Note: every value here is a machine-learned estimate of the named method's result; none was calculated or measured. Some random noise has been added.

For the vacancy-centred AlTe3V cluster in Si (elemental silicon), surrogate HSE gives the cluster binding energy (isolated neutral vacancy and dopants minus the neutral cluster) as about 9.45 eV.
The predicted interstitial detachment energy (cost of moving the added interstitial far from the cluster, all species neutral) for the dopant-decorated vacancy PV in diamond-cubic Ge (Fd-3m, cubic) with an extra aluminum atom between lattice sites attached, using surrogate HSE, is about 5.4 eV.
Applied to the vacancy-dopant cluster Bi3AsV in diamond-cubic Ge (No. 227), surrogate HSE gives the vacancy-dopant cluster binding energy (amount by which the neutral cluster lies below all its isolated neutral parts) as about 6.5 eV.
For a system consisting of a defect pair of sodium at a substitutional site and sulfur at a substitutional site (NaGe–SGe) in Ge, the surrogate HSE association energy for neutral pair from neutral constituents (positive if bound) is about 2.79 eV.
Note that the surrogate HSE complex binding energy for neutral defects (positive means attraction) for the Sn_Ge-Ba_Ge complex in Ge is 0.04 eV.
The predicted binding energy Eb for neutral defects (positive if bound) for the (Ca_Ge–Cd_Ge) defect complex in zinc-blende Si0.5Ge0.5 (F-43m, chemically ordered alloy), using surrogate HSE, is 0.94 eV.
